Estimated by a model fitted to DFT

At the ML-r2SCAN+rVV10 level, Gd$_2$Sn$_2$O$_7$(110)/BiAlO$_3$(11$\bar{2}$0) shows a W$_{sep}$ of 1.4 J/m^2. According to ML-r2SCAN+rVV10, P4/mmm NbIr(110) on Fd-3m YPt2(110) has a W$_{sep}$ of 4 J/m^2.